Learned estimates of DFT results:

Within ML-HSE06 with spin–orbit coupling, the GaP1−xSbx (x = 0.625)/InAs1−xPx (x = 0.3125) heterojunction, (001) orientation, at the in-plane lattice constant of InP (remark: this method failed a lab check) is found to have a valence band offset Ev(GaP0.375Sb0.625) − Ev(InAs0.6875P0.3125) of 0.40 eV.
Within ML-HSE06 with spin–orbit coupling, the In0.3125Al0.6875As0.3125P0.6875/In0.0625Al0.5Ga0.4375As0.8125P0.1875 heterojunction, (001) orientation, at the in-plane lattice constant of GaAs0.75P0.25 (remark: this method failed a lab check) is found to have a valence band offset Ev(In0.3125Al0.6875As0.3125P0.6875) − Ev(In0.0625Al0.5Ga0.4375As0.8125P0.1875) of -0.32 eV.
the Zn0.8125Mg0.1875Se0.1875Te0.8125/Cd0.0625Mg0.9375Se0.9375Te0.0625 heterojunction, (110) orientation, at the in-plane lattice constant of GaSb was studied in ML-HSE06 with spin–orbit coupling (remark: this method failed a lab check), where its valence band offset Ev(Zn0.8125Mg0.1875Se0.1875Te0.8125) − Ev(Cd0.0625Mg0.9375Se0.9375Te0.0625) equals 1.16 eV.
Within ML-HSE06 with spin–orbit coupling, the InAs1−xSbx (x = 0.125)/Al0.4375Ga0.5625As0.0625Sb0.9375 heterojunction, (001) orientation, at the in-plane lattice constant of GaSb (remark: this method failed a lab check) is found to have a valence band offset Ev(InAs0.875Sb0.125) − Ev(Al0.4375Ga0.5625As0.0625Sb0.9375) of -0.24 eV.